Estimated by a model fitted to DFT

Within ML-r2SCAN+rVV10, Mo2GaC(0001) deposited on LaSF(101) (remark: this method failed a lab check: work of separation) is found to have a work of interfacial separation of 2 J/m². Within ML-r2SCAN+rVV10, Pb(100) deposited on Bi(01-15) is found to have a work of interfacial separation of 0.7 J/m². IrGe(001) deposited on Os(10-10) was studied in ML-r2SCAN+rVV10, where its work of interfacial separation equals 4 J/m². P63/mmc Be(0001) on P6/mmm YbSi2(11-20) was studied in ML-r2SCAN+rVV10, where its work of interfacial separation equals 1.7 J/m². I4/mmm In(110) on Pm-3m ThTe(111) was studied in ML-r2SCAN+rVV10, where its work of interfacial separation equals 1.9 J/m². Within ML-r2SCAN+rVV10, Tc(10-11) deposited on TaSi2(0001) is found to have a work of interfacial separation of 5.3 J/m². Within ML-r2SCAN+rVV10, YRh2(110) deposited on VH2(110) is found to have a work of interfacial separation of 3.5 J/m². I4/mmm Ba4As2O(001) on P21 HfZrO4(001) [ferroelectric hafnia (100)] was studied in ML-r2SCAN+rVV10, where its work of interfacial separation equals 1 J/m². P63/mmc V2AlC(10-10) on P2/c ZnWO4(110) was studied in ML-r2SCAN+rVV10 (remark: this method failed a lab check: work of separation), where its work of interfacial separation equals 2.1 J/m². KYS2(0001) deposited on Ge4As2Te7(0001) was studied in ML-r2SCAN+rVV10, where its work of interfacial separation equals 0.3 J/m². Within ML-r2SCAN+rVV10, Os(0001) deposited on corundum-type In2O3(0001) (remark: this method failed a lab check: a work of adhesion's change between two substrates) is found to have a work of separation (WoS) of 1.3 J/m². P4/mbm Nb3B2(100) on I4/mmm WSi2(001) was studied in ML-r2SCAN+rVV10, where its work of interfacial separation equals 4.7 J/m². Mo3Ga(100) deposited on CdAs2O6(10-10) was studied in ML-r2SCAN+rVV10 (remark: this method failed a lab check: work of separation), where its work of interfacial separation equals 3.6 J/m². Within ML-r2SCAN+rVV10, Ni2In3(01-11) deposited on Nb6C5(021) is found to have a work of interfacial separation of 2.4 J/m². Within ML-r2SCAN+rVV10, In(110) deposited on BaMoO4(101) (remark: this method failed a lab check: work of separation) is found to have a work of interfacial separation of 0.4 J/m². Within ML-r2SCAN+rVV10, Ta2N(10-10) deposited on YAg(110) is found to have a work of interfacial separation of 2.8 J/m².